ML-r²SCAN predicts that a (10-1)-oriented surface of CaPuO2I (P21/m, no. 11) has a surface energy of 0.45 J/m².
ML-r²SCAN gives a (110)-oriented surface of WNi4Sn (F-43m, no. 216) a surface energy of 1.84 J/m².
ML-r²SCAN predicts that a (101)-oriented surface of Ac3ScTa12O36 (Pm, no. 6) has a surface energy of 1.13 J/m².
ML-r²SCAN predicts that the (110) surface of Cd2Nb2O7 (C2/m) has a surface energy of 0.67 J/m².